Estimated by a model fitted to DFT

[estimated r2SCAN+rVV10] TaNi3 (010)/Cu3Al (100): W_sep = 3.99 J/m2
[estimated r2SCAN+rVV10] NiSb (10-10)/Co2AlSi2 (0001): W_sep = 1.45 J/m2
[estimated r2SCAN+rVV10] CuAl (11-2)/Ta (100): W_sep = 3.86 J/m2
[estimated r2SCAN+rVV10] Pt (111)–Ta2O5 (110) (B-type pentoxide type) interface (remark: this method failed a lab check: a work of adhesion's change between two substrates): W_sep = 1.17 J/m2
[estimated r2SCAN+rVV10] LiPd (10-11)/WSe2 (0001) (remark: this method failed a lab check: work of separation): W_sep = 0.96 J/m2
[estimated r2SCAN+rVV10] IrO2 (101)/CdSnP2 (110) (remark: this method failed a lab check: work of separation): W_sep = 1.76 J/m2
[estimated r2SCAN+rVV10] Be (0001)–Ta-terminated TaN (0001) (ε-TaN structure) interface (remark: this method has passed no lab check, and failed one on pairs that react): W_sep = 4.76 J/m2
[estimated r2SCAN+rVV10] Y(0001) on LiCl(110) (rock salt structure) (remark: this method failed a lab check: a work of adhesion's change between two substrates): W_sep = 0.73 J/m2